Properties predicted by machine learning for materials that may not exist (not first-principles results):

Formula & Functional & Remark & Density [g/cm³] \\
\hline
glassy Al0.9Ta0.1O1.6 & ML-r2SCAN+rVV10 & a learned potential made the glass & 3.96 \\
glassy Nb0.57La0.24Si0.19O2.165 & ML-r2SCAN+rVV10 & a learned potential made the glass & 4.63 \\
glassy Al0.81B0.16Zr0.03O1.515 & ML-r2SCAN+rVV10 & a learned potential made the glass & 3.10 \\
amorphous Ir59Al41 & ML-DFT (r2SCAN) & a learned potential made the glass & 13.10 \\
glassy Zr0.82Te0.18O2 & ML-r2SCAN+rVV10 & a learned potential made the glass & 5.46 \\
glassy Zr0.58Mg0.17B0.13In0.12O1.705 & ML-r2SCAN+rVV10 & a learned potential made the glass & 5.03 \\
glassy Y0.24Te0.46Se0.3 & ML-r2SCAN+rVV10 & a learned potential made the glass & 5.34 \\
amorphous Pt65Hf35 oxide & ML-r2SCAN+rVV10 & a learned potential made the glass & 8.38 \\
glassy Nb0.51Ti0.39Si0.1O2.255 & ML-r2SCAN+rVV10 & a learned potential made the glass & 4.01 \\
glassy Ti0.71Ge0.21Si0.08O2 & ML-r2SCAN+rVV10 & a learned potential made the glass & 3.78 \\
amorphous B65Y23Bi12 oxide & ML-r2SCAN+rVV10 & a learned potential made the glass & 4.14 \\
glassy Ga0.78Ge0.12Sr0.1O1.51 & ML-r2SCAN+rVV10 & a learned potential made the glass & 5.00 \\
glassy Nb0.87Bi0.13O2.37 & ML-r2SCAN+rVV10 & a learned potential made the glass & 4.72 \\
glassy SiBSrOxNy (Si:B:Sr = 50:30:20, O:N = 58:42) & ML-r2SCAN+rVV10 & a learned potential made the glass & 2.94 \\
melt-quenched amorphous Zr0.54Ti0.2Cu0.18Ta0.08 & ML-DFT (r2SCAN) & a learned potential made the glass & 7.17 \\
glassy La0.57Al0.34Zr0.09O1.545 & ML-r2SCAN+rVV10 & a learned potential made the glass & 5.35 \\